Estimates, from a fitted model

# ML-estimated bulk modulus [GPa]; ML-estimated Debye temperature [K]
TaLa18O4 = 48.2, 195
K3Sb2Pr = 21.5, 178
Mg2.99Y0.01Sb1.11Bi0.89 = 42.3, 198
In8FeCe2 = 65, 207
Rh5Ce = 187, 320
Ir2NaSc3O9 = 173, 438
Fe3P0.8S0.2 = 155, 385
Pb0.95Mg0.05O1.968 = 149, 307